# Estimates from a network trained on simulations (not calculations)

With ML-r2SCAN, we obtain for the BP (001)–CoSi interface an interface energy of 1.81 J/m².

Calculations on the (310) surface of Ti3InN (Pm-3m) with ML-r²SCAN+rVV10 yield a surface energy of 2.26 J/m².

With ML-r²SCAN+rVV10, we obtain for non-crystalline In0.42Sn0.31Ba0.14Si0.13O1.65 (remark: a learned potential made the glass) a formation energy of -2.10 eV/atom.

Calculations on F on B's site in Sn2(BF4)F3 (P213) with ML-DD-RSH-CAM (remark: further charges may be stable) yield a transition level above valence band (+1/0) of 2.40 eV.